Estimates for ideal, clean interfaces

CuGaS2 (110)/KNO3 (11-20) was studied in ML-predicted r²SCAN+rVV10, where its work of separation W_sep equals 0.35 J/m^2.
Within ML-predicted r²SCAN+rVV10, Pt3Te4 (0001)/YCu5 (10-10) is found to have a work of separation W_sep of 1.73 J/m^2.
Within ML-predicted r²SCAN+rVV10, I4/mmm In(110) on Fm-3m Rb2S(111) (remark: this method failed a lab check: work of separation) is found to have a work of separation W_sep of 0.43 J/m^2.
SrTiO3 (110)/ZnAl2S4 (110) was studied in ML-predicted r²SCAN+rVV10, where its work of separation W_sep equals 1.1 J/m^2.
P41212 TeO2(101) on Pnnm RuSb2(110) was studied in ML-predicted r²SCAN+rVV10, where its work of separation W_sep equals 0.51 J/m^2.
Within ML-predicted r²SCAN+rVV10, Pd20Te7 (01-12)/tetragonal YSi2 (001) is found to have a work of separation W_sep of 2.99 J/m^2.
Within ML-predicted r²SCAN+rVV10, La (001) in contact with Sr-terminated SrZrO3 (101) (remark: this method failed a lab check: a work of adhesion's change between two substrates) is found to have a work of separation W_sep of 1.04 J/m^2.
CaCrO4 (100)/SrIn2P2 (0001) was studied in ML-predicted r²SCAN+rVV10, where its work of separation W_sep equals 0.9 J/m^2.
Within ML-predicted r²SCAN+rVV10, NbIr3 (111)/rhombohedral MoS2 (0001) (remark: this method failed a lab check: work of separation) is found to have a work of separation W_sep of 1.66 J/m^2.
Within ML-predicted r²SCAN+rVV10, LaCu2 (0001)/SrMg (110) is found to have a work of separation W_sep of 2.02 J/m^2.
Within ML-predicted r²SCAN+rVV10, La(111) on Ta-ended Ta2B(001) (CuAl2 structure) (remark: this method has passed no lab check, and failed one on pairs that react) is found to have a work of separation W_sep of 2.77 J/m^2.
Ni (100)/Pt5Se4 (001) was studied in ML-predicted r²SCAN+rVV10, where its work of separation W_sep equals 2.44 J/m^2.
Cmcm ZrSi(001) on Fm-3m SrO(100) was studied in ML-predicted r²SCAN+rVV10 (remark: this method failed a lab check: work of separation), where its work of separation W_sep equals 1.11 J/m^2.
Within ML-predicted r²SCAN+rVV10, Ce(001) on C(001) (diamond structure) (remark: this method failed its lab check) is found to have a work of separation W_sep of 3.81 J/m^2.
cubic TaN (100)/BiTi8O7 (010) was studied in ML-predicted r²SCAN+rVV10, where its work of separation W_sep equals 2.24 J/m^2.
MnPd (001)/Ti (10-10) was studied in ML-predicted r²SCAN+rVV10, where its work of separation W_sep equals 4.35 J/m^2.
Cu (111)/Ra (110) was studied in ML-predicted r²SCAN+rVV10, where its work of separation W_sep equals 1.77 J/m^2.
Within ML-predicted r²SCAN+rVV10, Im-3m Cs(110) on R-3c Cr2O3(0001) (remark: this method failed a lab check: work of separation) is found to have a work of separation W_sep of 1.61 J/m^2.
Within ML-predicted r²SCAN+rVV10, Mo3Si (110)/KHoS2 (10-14) (remark: this method failed a lab check: work of separation) is found to have a work of separation W_sep of 1.78 J/m^2.
NbGe2 (10-10)/Nb3B4 (001) was studied in ML-predicted r²SCAN+rVV10, where its work of separation W_sep equals 3.9 J/m^2.
Cu2GeTe3 (010)/YNi2 (111) was studied in ML-predicted r²SCAN+rVV10, where its work of separation W_sep equals 2.46 J/m^2.
Im-3m W(110) on P2/c InTaO4(110) was studied in ML-predicted r²SCAN+rVV10 (remark: this method failed a lab check: work of separation), where its work of separation W_sep equals 1.93 J/m^2.
Within ML-predicted r²SCAN+rVV10, In (101)/ZrB2 (0001) is found to have a work of separation W_sep of 3.32 J/m^2.
R-3m PtTe(0001) on Pnma Cr3C(001) was studied in ML-predicted r²SCAN+rVV10, where its work of separation W_sep equals 2.52 J/m^2.